Surrogate-model predictions

Within surrogate r²SCAN+rVV10, MoN(10-11) grown on TaNi2(110) is found to have a W_sep of 3.9 J/m².

BaNb4O6(100) grown on Cu2CdGeSe4(001) was studied in surrogate r²SCAN+rVV10 (remark: this method failed a lab check: work of separation), where its W_sep equals 1.79 J/m².

ScNiSb(110) grown on CuInSe2(101) was studied in surrogate r²SCAN+rVV10, where its W_sep equals 1.31 J/m².

Ta3AlC2(0001) grown on Y5Si3(0001) was studied in surrogate r²SCAN+rVV10, where its W_sep equals 3.64 J/m².

Within surrogate r²SCAN+rVV10, Pd(111)/Li2SiO3(100) (lithium metasilicate type) (remark: this method failed a lab check: a work of adhesion's change between two substrates) is found to have a W_sep of 0.65 J/m².

Within surrogate r²SCAN+rVV10, Pm-3m MgPd(111) on Fm-3m K2PdCl6(111) (remark: this method failed a lab check: work of separation) is found to have a W_sep of 1.58 J/m².

LaCu2(10-11) grown on Li2O(111) was studied in surrogate r²SCAN+rVV10 (remark: this method failed a lab check: work of separation), where its W_sep equals 0.65 J/m².

Within surrogate r²SCAN+rVV10, Pt5Se4(001) grown on YB12(110) is found to have a W_sep of 2.03 J/m².

Within surrogate r²SCAN+rVV10, P6/mmm YCu5(0001) on Pbcn V2C(010) is found to have a W_sep of 3.57 J/m².

Within surrogate r²SCAN+rVV10, CoAl(110)/Ta2C(0001) (anti-CdI2 type) (remark: this method has passed no lab check, and failed one on pairs that react) is found to have a W_sep of 5.08 J/m².

Within surrogate r²SCAN+rVV10, V3Sb(110) grown on Fe(110) is found to have a W_sep of 5.35 J/m².

Within surrogate r²SCAN+rVV10, cubic C(110) grown on As2Se3(010) is found to have a W_sep of 1.05 J/m².